Compound  Symmetry  Method  Electronic permittivity
TeW2SeO12  R-3  ML-r2SCAN meta-GGA  5.8